compound & space group & system & functional & remark & result \\
\hline
In0.5625Al0.4375As0.6875P0.3125/In0.5625Ga0.4375As interface, (001) orientation, at the in-plane lattice constant of InP & - & - & ML-HSE06 with spin–orbit coupling & this method failed a lab check & electron barrier from the first layer into the second -0.59 eV \\
Sr2P2S6 & P2_1/c & - & ML-r2SCAN+rVV10 & - & mean lattice thermal conductivity with one isotope of each element at 300 K by the Boltzmann equation in r2SCAN 1.73 W/(m K) \\
amorphous In37Mg35Sn24Al4 oxide & - & - & ML-r2SCAN+rVV10 & a learned potential made the glass & density 5.67 g/cm³ \\
BaAgBS3 & P21/m & B on Ba's site & ML-r2SCAN+rVV10 with HSE06 band edges & further charges may be stable & transition level above valence band (+1/0) 0.98 eV \\
tin iridium oxide SnIrO4 & P2_1/c & - & ML-r2SCAN & - & electron effective mass 2.50 electron masses \\
AuAsS4(021) & C2/c & from the bulk band edges & ML-HSE06 & - & ionization energy 6.53 eV \\
niobium chromium carbide Nb2Cr2C3 & R-3m & - & ML-r2SCAN & - & bulk modulus 204 GPa \\
gallium phosphide GaP & P6_3mc & substitutional Ni on the Ga site & an ML model of the study of a defect (r2SCAN, against HSE06's band edges) & further charges may be stable & defect's formation energy in mid-gap, under the growth that favours it 1.18 eV \\
gallium aluminum oxide Ga3AlO6 & R-3 & neutral missing O atom, μ_O at the O-rich limit & ML-r2SCAN & - & formation energy 5.47 eV \\
a-SiO2/a-HfO2 interface with Tm–Pa oxide interlayer (cation ratio 75:25) & - & - & ML-r2SCAN & a learned potential made the glass; this method failed a lab check; the HfO2 is largely crystalline & threshold shift -0.142 V \\
SrZnO2(001) [Pnma]/HfGeO4(103) [I4_1/a] heterojunction & - & - & ML-r2SCAN+rVV10 with HSE06 band edges & - & valence offset (film less substrate) 0.70 eV \\
CsTa(PO4)2(111) & C2/m & from the bulk band edges & ML-r2SCAN & - & ionization energy 8.04 eV \\